## H12 N2 O3 Sr15 (#4)
ML-r²SCAN+rVV10 results
electron density of states mass: 2.51 m_e

## C9H9BrCoN5 (P-1)
ML-r²SCAN+rVV10 results
electron density of states mass: 10.8 m_e

## C26H36B10O8 (#2)
ML-r²SCAN+rVV10 results
electron density of states mass: 7.1 m_e

## Ca1 Cr2 O8 Tl3 (#12)
ML-DFT-r2SCAN results
electron density of states mass: 2.9 m_e

## Hf1 S5 Sn1 Sr1 (#15)
ML-DFT-r2SCAN results
electron density of states mass: 0.61 m_e

## P2 Sr2 Zn1 (#14)
ML-DFT-r2SCAN results
electron density of states mass: 1.64 m_e

## Hf2CoRhBi2 (Pm)
ML-DFT-r2SCAN results
electron density of states mass: 1.71 m_e

## Cu1 Nb2 O9 Pb3 (#12)
ML-DFT-r2SCAN results
electron density of states mass: 5.7 m_e